Learned estimates of DFT results for possibly hypothetical materials (not calculations).

Calculations on AgAl(SO4)2 (P-3m1) with ML-HSE06 yield an electronic polarisability of 12.2 Å³ per formula unit.